Estimates from a network trained on simulations for real and hypothetical materials (not simulated directly)

We ran ML-r2SCAN with hybrid band edges on a WS2 monolayer channel with an amorphous Hf0.6Ti0.4O1.45N0.36 dielectric (remark: a learned potential made the glass; this method failed a lab check) and found that its conduction band offset (CBO, Hf0.6Ti0.4O1.45N0.36 relative to WS2) is 0.73 eV.
We ran ML-r2SCAN+rVV10 with HSE06 band edges on a W(110) coating on LiTaO3(10−10) and found that its barrier height ΦBn is 1.03 eV.